Machine-learning estimates, not calculations

{"formula": "P21/m Nb2Se3(10-1) on P63/mmc Hf2S(0001)", "xc": "surrogate r2SCAN+rVV10", "work of separation [J/m²]": 2.75}
{"formula": "film of LaTe(100) [Fm3̄m] on Nb₃B₂(110) [P4/mbm]", "xc": "surrogate r2SCAN+rVV10", "work of separation [J/m²]": 2.55}
{"formula": "film of V₈N(100) [P4₂/mnm] on LaGa₂(101̄2) [P6/mmm]", "xc": "surrogate r2SCAN+rVV10", "work of separation [J/m²]": 3.3}
{"formula": "Im-3m Na(100) on P63/mmc AuSn(10-11)", "xc": "surrogate r2SCAN+rVV10", "work of separation [J/m²]": 1.51}
{"formula": "film of MoC(112̄0) [P6̄m2] on CoAl(110) [Pm3̄m]", "xc": "surrogate r2SCAN+rVV10", "work of separation [J/m²]": 3.8}
{"formula": "film of Hf₂Si(001) [I4/mcm] on BaNb₄O₆(001) [P4/mmm]", "xc": "surrogate r2SCAN+rVV10", "work of separation [J/m²]": 3}
{"formula": "film of Zr₂Se(100) [Pnnm] on La₂O₂S(0001) [P3̄m1]", "xc": "surrogate r2SCAN+rVV10", "remark": "this method failed a lab check: work of separation", "work of separation [J/m²]": 0.88}
{"formula": "R-3m KErS2(10-14) on Pnma CsPbBr3(010)", "xc": "surrogate r2SCAN+rVV10", "work of separation [J/m²]": 0.63}
{"formula": "film of SrP(101̄0) [P6̄2m] on AlInN₂(100) [Pmc2₁] [wurtzite (11-20)]", "xc": "surrogate r2SCAN+rVV10", "work of separation [J/m²]": 1.5}
{"formula": "film of CuAl₂(110) [I4/mcm] on SrHCl(001) [P4/nmm]", "xc": "surrogate r2SCAN+rVV10", "remark": "this method failed a lab check: work of separation", "work of separation [J/m²]": 0.34}
{"formula": "P6/mmm TaB2(0001) on P63/mmc Zn(0001)", "xc": "surrogate r2SCAN+rVV10", "work of separation [J/m²]": 3.34}
{"formula": "film of Cr₃Si(100) [Pm3̄n] on TaNi₂(001) [I4/mmm]", "xc": "surrogate r2SCAN+rVV10", "work of separation [J/m²]": 5.14}
{"formula": "film of LiGa(110) [Fd3̄m] on Tc(0001) [P6₃/mmc]", "xc": "surrogate r2SCAN+rVV10", "work of separation [J/m²]": 3.09}
{"formula": "Fm-3m ZrC(100) on F-43m GaN(110)", "xc": "surrogate r2SCAN+rVV10", "remark": "this method failed a lab check: work of separation", "work of separation [J/m²]": 1.3}
{"formula": "film of V₈N(110) [P4₂/mnm] on BaTiO₃(010) [Amm2]", "xc": "surrogate r2SCAN+rVV10", "remark": "this method failed a lab check: work of separation", "work of separation [J/m²]": 2.44}
{"formula": "film of Bi₂S₃(100) [Pnma] on ZnSnP₂(110) [I4̄2d]", "xc": "surrogate r2SCAN+rVV10", "work of separation [J/m²]": 0.49}
{"formula": "film of La(100) [Fm3̄m] on ZrMo₂(110) [Fd3̄m]", "xc": "surrogate r2SCAN+rVV10", "work of separation [J/m²]": 2.92}
{"formula": "film of FeNi₃(110) [Pm3̄m] on RhTe(101̄0) [P6₃/mmc]", "xc": "surrogate r2SCAN+rVV10", "work of separation [J/m²]": 2.4}
{"formula": "P63/mmc BN(0001) on Cmcm DyCl3(010)", "xc": "surrogate r2SCAN+rVV10", "work of separation [J/m²]": 0.24}
{"formula": "film of Mo₃Ga(110) [Pm3̄n] on KCl(110) [Fm3̄m]", "xc": "surrogate r2SCAN+rVV10", "remark": "this method failed a lab check: work of separation", "work of separation [J/m²]": 0.85}
{"formula": "film of MnAs(101̄0) [P6₃/mmc] on PtCoO₂(0001) [R3̄m]", "xc": "surrogate r2SCAN+rVV10", "work of separation [J/m²]": 3.85}
{"formula": "film of ZnGa₂Se₄(100) [I4̄] on LaAlO₃(011̄2) [R3̄c]", "xc": "surrogate r2SCAN+rVV10", "work of separation [J/m²]": 0.35}
{"formula": "film of TbTe(100) [Fm3̄m] on C(0001) [P6₃/mmc]", "xc": "surrogate r2SCAN+rVV10", "work of separation [J/m²]": 0.17}
{"formula": "film of Nb₃Au(111) [Pm3̄n] on SrMg₂Bi₂(0001) [P3̄m1]", "xc": "surrogate r2SCAN+rVV10", "remark": "this method failed a lab check: work of separation", "work of separation [J/m²]": 1.95}